# Machine-learning estimates for materials that may not exist

K₃ScBi₂ (space group No. 72), temperature: 300 by ML-DFT (r2SCAN) => isotopically pure average lattice thermal conductivity at 300 K (r2SCAN, BTE) 0.7 W/m·K
Mg25Al2O28 (space group R-3m), at 300 K by ML-DFT (r2SCAN) => lattice thermal conductivity κ_pure of isotopically pure material 24 W/m·K
Ba₆Tl₃P₂NF₆ (space group No. 8), at 300 kelvin by ML-DFT (r2SCAN) => lattice thermal conductivity κ_pure of isotopically pure material 1.1 W/m·K
CeNi(PO₄)₂ (space group No. 164), at 300 kelvin by ML-r²SCAN+U => lattice thermal conductivity κ_pure of isotopically pure material 4 W/m·K